Surrogate-model predictions

Crystal & Symmetry & System & Functional & Result \\
\hline
monoclinic hafnium oxide & - & Be$_{Hf}$-V$_{Hf}$ associate & ML-estimated HSE06 hybrid DFT & E$_{b}$ (Be$_{Hf}^{2-}$ + V$_{Hf}^{3-}$ -> (Be$_{Hf}$-V$_{Hf}$)$^{5-}$, energy cost of separating the pair) 0.03 eV \\
rutile germanium dioxide & P4$_{2}$/mnm & Si$_{O}$-Cl$_{i}$ associate & surrogate HSE06 hybrid DFT & E$_{b}$ (Si$_{O}^{4+}$ + Cl$_{i}^{+}$ -> (Si$_{O}$-Cl$_{i}$)$^{5+}$, energy cost of separating the pair) 0.22 eV \\
zincite (zinc oxide) & - & Ag$_{Zn}$-V$_{Zn}$ associate & ML-HSE06 hybrid DFT & E$_{b}$ (Ag$_{Zn}^{0}$ + V$_{Zn}^{2-}$ -> (Ag$_{Zn}$-V$_{Zn}$)$^{2-}$, energy cost of separating the pair) 0.56 eV \\
cubic scandium oxide & - & As$_{O}$-V$_{O}$ associate & estimated HSE06 hybrid DFT & E$_{b}$ (As$_{O}^{-}$ + V$_{O}^{+}$ -> (As$_{O}$-V$_{O}$)$^{0}$, energy cost of separating the pair) 1.03 eV \\
rock-salt magnesium oxide & - & Sr$_{Mg}$-Ti$_{Mg}$ associate & ML-HSE06 hybrid DFT & E$_{b}$ (Sr$_{Mg}^{0}$ + Ti$_{Mg}^{0}$ -> (Sr$_{Mg}$-Ti$_{Mg}$)$^{0}$, energy cost of separating the pair) 0.13 eV \\
low quartz (silica) & - & Ca$_{Si}$-Y$_{Si}$ associate & ML-predicted HSE06 hybrid DFT & E$_{b}$ (Ca$_{Si}^{0}$ + Y$_{Si}^{-}$ -> (Ca$_{Si}$-Y$_{Si}$)$^{-}$, energy cost of separating the pair) 1.84 eV \\
beta-Ga2O3 & C2/m & C on Ga's site next to interstitial Li & ML-estimated HSE06 hybrid DFT & E$_{b}$ (C$_{Ga}^{+}$ + Li$_{i}^{+}$ -> (C$_{Ga}$-Li$_{i}$)$^{2+}$, energy cost of separating the pair) 0.38 eV \\
beta-silicon nitride & - & V$_{Si}$-Fe$_{i}$ associate & estimated HSE06 hybrid DFT & E$_{b}$ (V$_{Si}^{0}$ + Fe$_{i}^{2+}$ -> (V$_{Si}$-Fe$_{i}$)$^{2+}$, energy cost of separating the pair) 4.23 eV \\
diamond cubic silicon & Fd$\bar{3}$m & B$_{Si}$-S$_{Si}$ associate & surrogate HSE06 hybrid DFT & E$_{b}$ (neutral defects, energy cost of separating the pair) 1.4 eV \\
monoclinic ZrO2 & P21/c & interstitial Cu next to interstitial O & ML-estimated HSE06 hybrid DFT & E$_{b}$ (Cu$_{i}^{-}$ + O$_{i}^{2-}$ -> (Cu$_{i}$-O$_{i}$)$^{3-}$, energy cost of separating the pair) 0.09 eV \\
wurtzite aluminum nitride & - & As$_{N}$-Cl$_{N}$ associate & ML-estimated HSE06 hybrid DFT & E$_{b}$ (Fermi energy at the conduction band edge, energy cost of separating the pair) 0.3 eV \\
α-alumina & R$\bar{3}$c & Ca$_{Al}$-Sr$_{Al}$ associate & ML-HSE06 hybrid DFT & E$_{b}$ (Ca$_{Al}^{-}$ + Sr$_{Al}^{0}$ -> (Ca$_{Al}$-Sr$_{Al}$)$^{-}$, energy cost of separating the pair) 0.52 eV \\
h-boron nitride & - & As$_{B}$-Ni$_{i}$ associate & ML-predicted HSE06 hybrid DFT & E$_{b}$ (As$_{B}^{0}$ + Ni$_{i}^{-}$ -> (As$_{B}$-Ni$_{i}$)$^{-}$, energy cost of separating the pair) 1.93 eV \\
bixbyite In2O3 & Ia-3 & Li on In's site next to Na on In's site & ML-HSE06 hybrid DFT & E$_{b}$ (Li$_{In}^{-}$ + Na$_{In}^{2-}$ -> (Li$_{In}$-Na$_{In}$)$^{3-}$, energy cost of separating the pair) -0.14 eV \\
4H-silicon carbide & P6$_{3}$mc & Sc$_{C}$-Ti$_{Si}$ associate & ML-predicted HSE06 hybrid DFT & E$_{b}$ (Fermi energy at the valence band edge, energy cost of separating the pair) 0.93 eV \\
zinc-blende ZnS & F$\bar{4}$3m & Mg$_{Zn}$-Y$_{Zn}$ associate & ML-HSE06 hybrid DFT & E$_{b}$ (Fermi energy at mid-gap, energy cost of separating the pair) 0.07 eV \\
zinc-blende indium phosphide & - & C$_{P}$-Na$_{In}$ associate & ML-predicted HSE06 hybrid DFT & E$_{b}$ (C$_{P}^{-}$ + Na$_{In}^{0}$ + 4 h⁺ -> (C$_{P}$-Na$_{In}$)$^{3+}$, energy cost of separating the pair) 0.9 eV \\
diamond (carbon) & - & As$_{C}$-Sb$_{C}$ associate & surrogate HSE06 hybrid DFT & E$_{b}$ (Fermi energy at mid-gap, energy cost of separating the pair) -3.7 eV \\
anatase TiO2 & I41/amd & Si on Ti's site next to a vacancy of O & ML-estimated HSE06 hybrid DFT & E$_{b}$ (Si$_{Ti}^{0}$ + V$_{O}^{2+}$ -> (Si$_{Ti}$-V$_{O}$)$^{2+}$, energy cost of separating the pair) 0.28 eV \\
cubic boron arsenide & - & Se$_{As}$-Zr$_{B}$ associate & ML-predicted HSE06 hybrid DFT & E$_{b}$ (neutral defects, energy cost of separating the pair) 1.26 eV \\
2H-WS2 & P63/mmc & Sr on W's site next to Ti on W's site & ML-HSE06 hybrid DFT & E$_{b}$ (Sr$_{W}^{0}$ + Ti$_{W}^{-}$ -> (Sr$_{W}$-Ti$_{W}$)$^{-}$, energy cost of separating the pair) 0.91 eV \\
zinc-blende ZnSe & F-43m & Na on Zn's site next to Si on Zn's site & ML-HSE06 hybrid DFT & E$_{b}$ (Na$_{Zn}^{-}$ + Si$_{Zn}^{0}$ -> (Na$_{Zn}$-Si$_{Zn}$)$^{-}$, energy cost of separating the pair) 0.28 eV \\
zinc-blende cadmium telluride & F$\bar{4}$3m & I$_{Te}$-Cd$_{i}$ associate & ML-predicted HSE06 hybrid DFT & E$_{b}$ (I$_{Te}^{+}$ + Cd$_{i}^{0}$ -> (I$_{Te}$-Cd$_{i}$)$^{+}$, energy cost of separating the pair) 0.26 eV \\
molybdenite (molybdenum disulfide) & P6$_{3}$/mmc & Zn$_{Mo}$-H$_{i}$ associate & surrogate HSE06 hybrid DFT & E$_{b}$ (Zn$_{Mo}^{-}$ + H$_{i}^{+}$ -> (Zn$_{Mo}$-H$_{i}$)$^{0}$, energy cost of separating the pair) 1.07 eV \\
A-lanthanum oxide & - & Li$_{i}$-N$_{i}$ associate & surrogate HSE06 hybrid DFT & E$_{b}$ (neutral defects, energy cost of separating the pair) 2.88 eV \\
cubic gallium phosphide & - & In$_{Ga}$-Si$_{Ga}$ associate & estimated HSE06 hybrid DFT & E$_{b}$ (In$_{Ga}^{0}$ + Si$_{Ga}^{+}$ -> (In$_{Ga}$-Si$_{Ga}$)$^{+}$, energy cost of separating the pair) 0.05 eV \\
cubic calcium fluoride & - & As$_{Ca}$-V$_{Ca}$ associate & estimated HSE06 hybrid DFT & E$_{b}$ (As$_{Ca}^{-}$ + V$_{Ca}^{2-}$ -> (As$_{Ca}$-V$_{Ca}$)$^{3-}$, energy cost of separating the pair) -0.38 eV \\
diamond-cubic Ge & Fd-3m & interstitial Cl next to interstitial Cr & surrogate HSE06 hybrid DFT & E$_{b}$ (Cl$_{i}^{0}$ + Cr$_{i}^{0}$ -> (Cl$_{i}$-Cr$_{i}$)$^{0}$, energy cost of separating the pair) 0.93 eV \\
wurtzite gallium nitride & P6$_{3}$mc & Si$_{Ga}$-K$_{i}$ associate & ML-HSE06 hybrid DFT & E$_{b}$ (neutral defects, energy cost of separating the pair) -0.46 eV \\
zircon (ZrSiO$_{4}$) & - & Al$_{Zr}$-C$_{Si}$ associate & ML-estimated HSE06 hybrid DFT & E$_{b}$ (Al$_{Zr}^{+}$ + C$_{Si}^{+}$ -> (Al$_{Zr}$-C$_{Si}$)$^{2+}$, energy cost of separating the pair) 0.39 eV \\
CuAu-I ordered InGaAs$_{2}$ & - & complex of an interstitial Na atom and an interstitial vanadium atom, ordered alloy structure & ML-HSE06 hybrid DFT & E$_{b}$ (Na$_{i}^{+}$ + vanadium$_{i}^{2+}$ -> (Na$_{i}$-vanadium$_{i}$)$^{3+}$, energy cost of separating the pair) -0.41 eV \\
rutile tin dioxide & - & Cl$_{O}$-Sn$_{O}$ associate & ML-predicted HSE06 hybrid DFT & E$_{b}$ (Cl$_{O}^{+}$ + Sn$_{O}^{+}$ -> (Cl$_{O}$-Sn$_{O}$)$^{2+}$, energy cost of separating the pair) 0.23 eV \\